Task: estimate the ML-HSE06 result for RbBaUBr6 (space group P-31c).
Answer: predicted direct gap E_g^dir 3.26 eV

Q: What does ML-r²SCAN give for AuZn2Ga2 (space group C2/c)?
A: The D_calc is 8.93 g/cm³.

Task: estimate the ML-r2SCAN+rVV10 result for LaTaO4(100)/PbSe(100).
Answer: shortest distance across the interface 2.49 angstrom

Task: estimate the ML-HSE06 result for Cs2NpCl4F2 (space group P1).
Answer: predicted direct gap E_g^dir 3.80 eV

Task: estimate the ML-r²SCAN result for Ca8Au2Se (space group C2/m).
Answer: imaginary part of the relative permittivity at 633 nm 7.1

Task: estimate the ML-r2SCAN+rVV10 shifted to the HSE06 gap result for C30H38F4O6S2 (space group P-1).
Answer: ν_d 25.3

Task: estimate the ML-r2SCAN0 result for SiMoO4 (space group I4_1md).
Answer: saturation magnetisation μ_0M_s 0.340 T

Q: What does ML-r2SCAN+rVV10 give for Ba2SnAs2 (11-1) (space group P2_1/c)?
A: The directionally averaged tensile surface stress is 0.40 N/m.

Task: estimate the ML-r²SCAN result for HfRhTa2C (space group P4/mmm).
Answer: imaginary part of the relative permittivity at 633 nm 20.0

Task: estimate the ML-r2SCAN+rVV10 result for Sr6Sb2PSe3 (space group C2/m).
Answer: imaginary part of the dielectric constant due to interband transitions at 0.75 eV 2.64

Task: estimate the ML-r²SCAN result for Mg2Si2SbP3 (space group C2).
Answer: maximum thickness-shear-mode (TSM) coupling coefficient k² 0.8 %

Task: estimate the ML-r²SCAN result for DyAg3Al7 (space group R-3c).
Answer: unscreened Drude plasma frequency ħω_p 3.74 eV